Calculated results with some random noise added

monoclinic HfO2, C_O-Ca_Hf complex | approximate HSE06 (remark: the host may rearrange around C_O–Ca_Hf(+1)) | +2/+1 charge-state transition energy above the VBM 2.47 eV
α-Al2O3, Ca on Al's site next to a vacancy of Al | approximate HSE06 (remark: Ca_Al–v_Al(-1) can rearrange into a lower defect; Ca_Al–v_Al can rearrange into a lower defect) | (-1/-2) level measured from the valence band maximum 1.4 eV
wurtzite GaN, C on Ga's site next to a vacancy of Ga | approximate HSE06 | 0/-1 level relative to the VBM 1.34 eV
Hf0.5Zr0.5O2 in hafnia's polar orthorhombic form, with Hf and Zr in alternate (001) planes, Ga at a Hf site next to Ti on the Hf site | approximate HSE06 | ε(0/-1) referenced to the valence band edge 0.76 eV
4H-SiC, C on Si's site next to O on C's site | approximate HSE06 | +2/+1 level relative to the VBM 0.89 eV
α-quartz SiO2, complex of a hafnium atom occupying a silicon site and nitrogen at an oxygen site | approximate HSE06 (remark: the host may rearrange around Hf_Si–N_O(+4); Hf_Si–N_O(+4) may not be converged; Hf_Si–N_O(+3) may not be converged) | ε(+4/+3) referenced to the valence band edge 0.36 eV
bixbyite In2O3, Zn_In-Zn_In pair | approximate HSE06 | transition level for 0/-2 relative to the VBM 2.06 eV
beta-Si3N4, C-on-Si substitution as a nearest neighbour of P on the Si sublattice | approximate HSE06 | location of ε(-1/-3) above the valence band edge 4.55 eV
monoclinic ZrO2, complex of Ca on the Zr sublattice and the La_Zr substitutional defect at nearest-neighbour separation | approximate HSE06 (remark: the host may rearrange around Ca_Zr–La_Zr(+2); the host may rearrange around Ca_Zr–La_Zr(0)) | location of ε(+2/0) above the valence band edge -0.04 eV